Output of a DFT surrogate for possibly hypothetical materials (not calculations):

## NaRhTeS [R3m]
ML-DFT (r2SCAN) results
predicted VBM–CBM gap: 0.9 eV

## Zr0.3Hf0.7O2/GaN
ML-r2SCAN with hybrid band edges results
remark: a learned potential made the glass; this method failed a lab check
band offset CBM(Hf0.7Zr0.3O2) − CBM(GaN): 1.7 eV

## SrGd4MgSe4O4 [I41/a]
ML-hybrid DFT (HSE06) results
predicted VBM–CBM gap: 3.2 eV

## Hf2Zr8ZnRh5 [I4/mmm]
ML-DFT (PBEsol) results
bulk modulus B: 145 GPa